hexagonal Ni$_6$NaGe$_4$ (P$\bar{6}$m2)
functional: ML-r2SCAN meta-GGA
lowest plasmon energy: 17.5 eV